Surrogate-model predictions

We ran ML-r²SCAN+rVV10 on a film of fcc Cu(111) on trigonal SrMg2Sb2(10-11) (remark: this method failed a lab check: work of separation) and found that its work of separation W_sep is 1.36 J/m2.
When a film of rhombohedral NiS(02-21) on cubic InSb(110) is calculated with ML-r²SCAN+rVV10 (remark: this method failed a lab check: work of separation), the work of separation W_sep is 0.75 J/m2.
We ran ML-r²SCAN+rVV10 on a film of cubic ScB12(111) on cubic LaN(100) (remark: this method failed a lab check: work of separation) and found that its work of separation W_sep is 2.53 J/m2.
When a film of hexagonal Tc(10-11) on cubic Cu3Au(111) is calculated with ML-r²SCAN+rVV10, the work of separation W_sep is 3.97 J/m2.
When P63/mmc Ru2B3(10-12) on P3121 Te(10-10) is calculated with ML-r²SCAN+rVV10 (remark: this method failed a lab check: work of separation), the work of separation W_sep is 2.04 J/m2.
When a film of tetragonal Ti2N(110) on trigonal HfS2(0001) is calculated with ML-r²SCAN+rVV10 (remark: this method failed a lab check: work of separation), the work of separation W_sep is 2.41 J/m2.
We ran ML-r²SCAN+rVV10 on a film of rhombohedral Y2C(10-14) on C40 TaGe2(10-11) and found that its work of separation W_sep is 2.84 J/m2.
We ran ML-r²SCAN+rVV10 on a film of fcc Pt(100) on tetragonal Ba2ZrO4(110) (remark: this method failed a lab check: work of separation) and found that its work of separation W_sep is 1.56 J/m2.
When P21/c Pd7Se2(001) on P63/mmc WS2(0001) is calculated with ML-r²SCAN+rVV10 (remark: this method failed a lab check: work of separation), the work of separation W_sep is 0.63 J/m2.
We ran ML-r²SCAN+rVV10 on a film of hexagonal V2AlC(0001) on tetragonal Hf2Ge(101) and found that its work of separation W_sep is 3.93 J/m2.
We ran ML-r²SCAN+rVV10 on a film of α-Al(100) on rhombohedral RbSmS2(10-11) (remark: this method failed a lab check: work of separation) and found that its work of separation W_sep is 0.6 J/m2.
When a film of cubic BAs(110) on orthorhombic P2O5(100) is calculated with ML-r²SCAN+rVV10, the work of separation W_sep is 0.5 J/m2.